Estimates only: a machine-learned model predicted what each named method would give, and no value below is a calculation or measurement. Some random noise has been added.

Note on Rh2Si (Co2Si type) on Si(111) with a single W interstitial at the interface (remark: an idealized interface): best-site segregation energy (interface minus semiconductor interior) with estimated r2SCAN is -2.14 eV.
The short answer is that the estimated r2SCAN segregation energy (best interface site versus semiconductor bulk, negative values favour pile-up) for the GdSi2 (ThSi2 type)/Si(001) heterointerface hosting Zn substituting for Si (remark: an idealized interface) is -2.1 eV.
When Mg (hcp) on Si(001) with the B_Si substitutional defect at the interface (remark: an idealized interface) is treated with estimated r2SCAN, the energy of segregation (dopant at the optimal interface site minus dopant in the semiconductor) is about -0.6 eV.
The value we adopt for the estimated r2SCAN segregation energy (minimum dopant energy over interface sites minus its energy within the semiconductor) of the Ga_Si substitutional defect at the boundary between SiGe(110) and a film of Cr3Si (A15) (remark: an idealized interface) is -0.38 eV.
The segregation energy (minimum dopant energy over interface sites minus its energy within the semiconductor) that estimated r2SCAN assigns to a single Fe interstitial at the interface that Si(110) forms with TaV2 (remark: an idealized interface) is about -2.6 eV.
Modelling the CoSi2/SiGe(110) heterointerface hosting the Cr_i defect (remark: an idealized interface) with estimated r2SCAN, one finds that the interface segregation energy (referenced to the dopant inside the semiconductor, negative if the best interface site attracts it) is -2.69 eV.
For one Bi atom in place of a host Si atom at the SiGe(110) face beneath a layer of Sc (hcp) (remark: an idealized interface), the dopant segregation energy (best interface site relative to the semiconductor interior, negative if the interface is preferred) expected from estimated r2SCAN is -1.8 eV.
For reference, the estimated r2SCAN segregation energy for a substitutional Bi atom at the buried interface of amorphous Sn0.6Zn0.4O1.6-covered Si(001) (remark: an idealized interface; a learned potential made the glass) is -2.0 eV.
The estimated r2SCAN value of the segregation energy per atom (most stable interface position minus a position inside the semiconductor) for interstitial Pt at the interface between Ti and Si(110) (remark: an idealized interface) is about -3.33 eV.
If estimated r2SCAN is used for Pd at an interstitial site located at the Si(110)/ZrSi2 boundary (remark: an idealized interface), the resulting minimum segregation energy (interface minus semiconductor interior, at the most favourable site) is -2.1 eV.
In estimated r2SCAN, the segregation energy (dopant energy at the best interface site minus that inside the semiconductor) associated with a single Zr interstitial located at the Si(111)/VGe2 boundary (remark: an idealized interface) is -2.7 eV.
Using estimated r2SCAN, we find that the interfacial dopant segregation energy for one Au atom in an interstitial position at the interface of Si(111) with an overlayer of Li (bcc) (remark: an idealized interface) is -3.2 eV.
The value we adopt for the estimated r2SCAN best-site segregation energy (interface minus semiconductor interior) of one Ga atom in place of a host Si atom at the junction of Yb3Ge5 and Si(111) (remark: an idealized interface) is -0.7 eV.
The estimated r2SCAN functional places the segregation energy (negative when the best interface site is more stable than a site inside the semiconductor) for substitutional N at the junction of Sb and SiGe(001) (remark: an idealized interface) at -1.6 eV.
